# Approximate values from a learned model for real and hypothetical materials (not simulated directly)

V₄Ir₂₃ in P6₃/mmc | ML-r2SCAN (remark: without LO-TO splitting) | highest Γ-point phonon frequency: 248 cm-1
MnPdPt2O6 in Cmmm | ML-r2SCAN (remark: without LO-TO splitting) | highest Γ-point phonon frequency: 713 cm-1
pyrochlore Sm₂Tc₂O₇ | ML-r2SCAN+U (remark: without LO-TO splitting) | highest Γ-point phonon frequency: 728 cm-1
Zr9Ta5InSe28 in P-6m2 | ML-r2SCAN (remark: without LO-TO splitting) | highest Γ-point phonon frequency: 272 cm-1
CdB₂O₄ in P6₃ | ML-r2SCAN (remark: without LO-TO splitting) | highest Γ-point phonon frequency: 1151 cm-1
Ge₂B₂Re₄O₁₃ in Pba2 | ML-HSE06 (remark: without LO-TO splitting) | highest Γ-point phonon frequency: 1233 cm-1
LaSr2NbN4 in Pmn21 | ML-r2SCAN (remark: without LO-TO splitting) | highest Γ-point phonon frequency: 773 cm-1
K₂NaIrH₆ in Fm3̄m | ML-r2SCAN (remark: without LO-TO splitting) | highest Γ-point phonon frequency: 1968 cm-1
AgPd(IO3)3 in P-1 | ML-r2SCAN (remark: without LO-TO splitting) | highest Γ-point phonon frequency: 789 cm-1
Be2TeSe in I-42d | ML-r2SCAN (remark: without LO-TO splitting) | highest Γ-point phonon frequency: 558 cm-1
Zn12ThSi5O24 in P1 | ML-r2SCAN (remark: without LO-TO splitting) | highest Γ-point phonon frequency: 987 cm-1
AuFeSb in F4̄3m | ML-r2SCAN (remark: without LO-TO splitting) | highest Γ-point phonon frequency: 179 cm-1